Q: What does ML-DFT (r2SCAN) give for LaRhPtPd5 in Imm2?
A: The −Re(ε)/Im(ε) at a wavelength of 633 nm is 0.29.

Task: estimate the ML-DFT (r2SCAN) result for RbNaGa2O4 in I-4.
Answer: E_coh 4.34 eV per atom

Q: What does ML-r2SCAN+rVV10 give for C6H9F6NdO9 in P-1 (remark: 4f levels left out)?
A: The pressure coefficient of the band gap dE_g/dP is 12 meV/GPa.

Q: What does ML-HSE06 with spin–orbit coupling give for In0.75Al0.1875Ga0.0625As0.75Sb0.25/In0.25Al0.75As0.875Sb0.125 grown on GaSb(001)?
A: The estimated energy gap of In0.75Al0.1875Ga0.0625As0.75Sb0.25 is 0.401 eV.